Surrogate-model predictions

| formula | symmetry | case | method | remark | (+/-) thermodynamic transition level above the valence band edge [eV] |
|---|---|---|---|---|---|
| monoclinic HfO2 | P21/c | As on O's site next to Ti on Hf's site | ML-hybrid DFT (HSE06) | shallow levels aren't counted | 2.48 |